Values estimated by a neural network for real and hypothetical materials.

ML-r2SCANh run on Y4Nb12O35S (space group P1) finished: enthalpy of formation = -3.09 eV/atom
ML-r²SCAN run on Ta7InW24 (space group P-1) finished: enthalpy of formation = -0.01 eV/atom